Compound, Symmetry, Case, Theory, Result
NbSnIrS₆, P1, -, ML-r2SCAN, hole mass parallel to the c-axis 2.22 m0
Be4As6ON12, I-43m, -, ML-r2SCAN, highest LO phonon frequency at Γ 1026 1/cm
PtPO₄, I4₁md, -, ML-r2SCAN, reflectivity (450 nm) 15.8 %
Ag₂Al₂TePo₃, C2, -, ML-r2SCAN+rVV10, mass per unit volume 6.55 g cm⁻³
"Pnma Sr3SiO(010) on F-43m GaAs(110), fit 2", -, -, ML-r2SCAN+rVV10 with HSE06 band edges, CBO (film relative to the substrate) 0.06 eV
V₆TiAu, Pm3̄, -, ML-r2SCAN, transverse sound velocity 3.12 km s⁻¹
La2O2(SO4), C2/c, "(100) surface, from the bulk band edges", ML-HSE06, E_vac − E_CBM -0.12 eV
Ba₂V, P3̄m1, -, ML-r2SCAN+rVV10, abs((N_↑ − N_↓)/(N_↑ + N_↓)) at E_F 1.5 %
PbIn₂Br₈, C2/m, -, ML-r2SCAN, r2SCAN-calculated gap in the absence of spin-orbit effects 2.89 eV
LiCaB₉, C2/m, -, ML-r2SCAN, elastic constant C66 70.9 GPa
Nb₃Al₄, C2/m, -, ML-r2SCAN, elastic constant C13 75 GPa
MoB(112)/Pt(001) interface, -, -, ML-r2SCAN+rVV10, interfacial separation 1.58 Å